# Surrogate-model predictions for known or invented materials

B4 Be4 H21 Li1(100) surface (space group P-4); ML-r²SCAN; surface energy 0.08 J m⁻²